According to ML-r2SCAN, the (112) surface plane of yttrium iridium silicide YIr₂Si₂ (I4/mmm, #139) has a work function of 4.50 eV.
According to ML-r2SCAN, a crystalline Mo₃WC₄ gate on Al₂O₃, with 7 O/nm² at the interface (remark: a learned potential made the glass) has a unrelaxed work of separation of 1.80 J/m².
According to ML-HSE06+SOC, GaP0.9375Sb0.0625/Al0.4375Ga0.5625As on AlAs0.3125P0.6875(001) (remark: this method failed a lab check) has an electron barrier from the first layer into the second of 0.04 eV.
According to ML-r²SCAN+rVV10 with HSE06 band edges, monoclinic CaGa₄O₇ (100) on top of SiO₂ (001) [P4₁2₁2] has a valence offset (film less substrate) of 1.22 eV.
According to ML-r²SCAN+rVV10, Na2LiSbS4 (Pnn2) has a bulk modulus of 25.7 GPa.
At the ML-r²SCAN+rVV10 level, the (112) surface plane of terbium rhodium bromide Tb₆RhBr₁₀ (P1̄, #2) shows a surface energy of 0.29 J/m2.
According to ML-r²SCAN+rVV10, Pd(001) on Ni2Si(100) (Co2Si structure) (remark: this method failed a lab check) has a work of separation of 3.82 J/m².
According to ML-r²SCAN+rVV10, the (001) surface plane of barium bismuth scandium oxide Ba₂BiScO₅ (Cmc2₁, #36) (from the bulk band edges) has an ionization energy of 4.20 eV.
At the ML-r²SCAN+rVV10 with HSE06 band edges level, P-4m2 HgCdTe2(100) [zincblende (110)] on Cmcm Sr2Ta2O7(010) shows a valence offset (film less substrate) of 2.55 eV.
At the ML-r2SCAN level, Hf3TaNb2Si21N37 (P-1) shows a predicted band gap of 1.37 eV.
According to ML-r²SCAN+rVV10, the lithium mercury antimonide Li₄Hg₃Sb (Im3̄m, #229) has a shear modulus of 17.5 GPa.
At the ML-r2SCAN level, Hf₃Sc₆P₂S₁₂ (P1, #1) shows a bulk modulus of 63 GPa.
According to ML-GW (G0W0@r²SCAN), Ce3PuPa3Ti3O20 (P2/c) has a predicted band gap of 0.55 eV.
At the ML-HSE06 level, K₂YSc₃Te₆S (P3̄m1, #164) shows a predicted band gap of 1.23 eV.
According to ML-r2SCAN, a (1̄12)-oriented C₁₇H₂₂N₂O₂ surface (P1, #1) (from the bulk band edges) has an ionization energy of 5.49 eV.
At the ML-r2SCAN level, a VIr₃ contact to GaSb (110) shows an interface energy of 0.98 J/m².
At the ML model of a dielectric-dependent hybrid+SOC level, the interface of PbZr₀.₅Hf₀.₅O₃ with Sr₀.₅Pb₀.₅SnO₃, pseudomorphic on Sr₀.₅Pb₀.₅Zr₀.₇₅Ti₀.₂₅O₃(001) (remark: this method failed a lab check) shows a hole barrier from the first layer into the second of 0.38 eV.
At the ML-r²SCAN+rVV10 level, Na (110)/PbWO₄ (101) (remark: this method failed a lab check) shows a work of separation of 0.62 J/m².
According to ML-HSEsol, Ba₂PF (I4₁/amd, #141) has a static permittivity of 21.8.
According to ML-r²SCAN with HSE06 band edges, a V₃Si contact to AlN (0001̄) (remark: this method failed a lab check) has an electron barrier of 2.29 eV.
At the ML model of a dielectric-dependent hybrid+SOC level, Ba0.5Sr0.5HfO3/KTaO3 on BaTiO3(001) (remark: this method failed a lab check) shows a hole barrier from the first layer into the second of -0.15 eV.
According to ML-r²SCAN+rVV10, Mn₂In₆Se₈S₃ (R3m, #160) has a shear modulus of 19.9 GPa.
According to ML-r²SCAN+rVV10, BL SbRuTe₄ (remark: this method failed a lab check) has a work of separation of 0.482 J/m².
According to ML-r²SCAN with HSE06's shift, SiTeS glass (atomic ratio Si:Te:S = 14:53:33) (remark: a learned potential made the glass; this method failed a lab check) has a predicted Tauc gap of 0.73 eV.